CoCl₂·H₂S in #33; ML-HSE; electronic permittivity: 3.44
Be₂GaSi₂N₅ in #63; ML-r²SCAN; electronic permittivity: 4.46